ML estimates for real and hypothetical materials (not calculations)

ML-r2SCAN with HSE06 band edges gives NbRh on top of 3C-SiC(001) (remark: this method failed a lab check) an n-type barrier height of 0.64 eV.
ML-r2SCAN+rVV10 gives Al2SbAs in I-42d, tetragonal (at 300 K) a κ_lat without phonon-isotope scattering of 43 W/mK.
ML-r²SCAN predicts that HfNb2O5 in Immm has an estimated band gap of 0.00 eV.
ML-r2SCAN with HSE06's shift predicts that a-As14S86 (remark: a learned potential made the glass; this method failed a lab check) has an estimated band gap energy by the Tauc method of 2.34 eV.
ML-HSE06+SOC predicts that the Al0.9375Ga0.0625As0.75Sb0.25/GaP1−xSbx (x = 0.125) heterojunction (substrate: GaAs0.75Sb0.25(001)) (remark: this method failed a lab check) has a valence band offset (Al0.9375Ga0.0625As0.75Sb0.25 relative to GaP0.875Sb0.125) of -0.22 eV.
ML-r2SCAN+rVV10 gives Sb2Te(0001) (P-3m1) with a PbTiO3(100) (P4mm) overlayer (remark: this method failed a lab check) a work of separation (WoS) of 0.45 J/m2.
ML-r²SCAN gives PuNpLi2N4 in I4, tetragonal an electron effective mass m* of 4.6 m_0.
ML-r²SCAN gives the Y–La exchange defect in Y3LaB24 in P4/mmm, tetragonal (charge: 0) an energy required to interchange two atoms on nearby lattice sites of 0.22 eV.